Estimates, from a fitted model

Columns: ML-estimated room-temperature thermal conductivity [W/(m K)]; ML-estimated highest optical mode frequency [cm^-1]; ML-estimated enthalpy of formation ΔH_f [eV/atom]
K2Bi4S7 0.83 279 -0.63
GeP4 10.5 470 -0.05
CClITl 0.63 1105 -0.24
Cr3I8 0.98 244 -0.55
HfCuS3 1.53 378 -1.23
K2TeSnO6 6.7 791 -1.80
Mo3Ge0.58Sb0.42O4 (I-42m) 3.04 708 -1.54
CaAgAs2NO7 1.12 1108 -1.49